Predictions of a model fitted to DFT for known or invented materials (not calculations).

Crystal & Method & ρ [g/cm3] \\
\hline
amorphous Si57Ta43 oxide & an ML model of a learned potential & 4.20 \\